Surrogate-model predictions

estimated r2SCAN+rVV10 predicts that the CaTi₂O₄ (001)/GdVO₄ (110) interface (remark: this method failed a lab check: work of separation) has a separation work of 1.5 J m-2.